formula & method & electron barrier [eV] \\
\hline
Cu (111)/spinel-type ZnAl₂O₄ (001) & ML-r²SCAN+rVV10 with HSE06 band edges & 2.64 \\
Cu3Au(111) on Sn-ended SrSnO3(010) (orthorhombic perovskite structure) & ML-r²SCAN+rVV10 with HSE06 band edges & 1.11 \\